Task: estimate the ML-r2SCAN result for the (111) facet of cubic InSn3IrRu2 (space group Fm-3m, No. 225).
Answer: surface energy per unit area 0.97 J/m2

Task: estimate the ML-HSE06+SOC result for the interface of In0.0625Al0.9375As0.5P0.5 with GaAsP (87.5% P) grown on GaAs(001) (remark: this method failed a lab check).
Answer: VBO (first layer relative to the second layer) -0.47 eV

Q: What does ML-r²SCAN+rVV10 with HSE06 band edges give for the NbC(100)/ZrS3 monolayer contact (remark: this method failed a lab check)?
A: The electron Schottky barrier is 0.01 eV.

Q: What does ML-HSE06 give for Co on Cd's site in Ag2CdO4 (space group I41/a) (remark: further charges may be stable)?
A: The (+/0) level relative to the valence band maximum is 0.93 eV.

Task: estimate the ML-r2SCAN result for the (111) facet of antiperovskite Cr3PtN.
Answer: surface energy per unit area 2.20 J/m2

Q: What does ML-r²SCAN+rVV10 give for monoclinic Ge3Se2S2 (space group C2/m, No. 12)?
A: The ΔHf is -0.25 eV atom⁻¹.

Task: estimate the ML-r2SCAN result for orthorhombic Cu2In3Pd (space group Fmm2, No. 42).
Answer: predicted Eg 0.00 eV

Q: What does ML-r2SCAN give for YCo6O5 (space group Cmmm)?
A: The ωp is 1.77 eV.